{"compound": "TiPt12Sn3(114) surface", "space_group": "P4/mmm", "method": "ML-RPBE", "RPBE adsorption energy of H [eV]": -0.53}
{"compound": "melt-quenched amorphous Fe69P24Nb7", "method": "ML-r2SCAN", "remark": "a learned potential made the glass", "formation energy per atom [eV atom⁻¹]": -0.18}